Learned estimates of DFT results for possibly hypothetical materials (not first-principles results)

ML-r2SCAN+rVV10 run on KCdGaTe3 (space group I-42d), temperature: 300 finished: isotope-pure κph at T = 300 K, averaged over directions (BTE, r2SCAN) = 0.68 W/m·K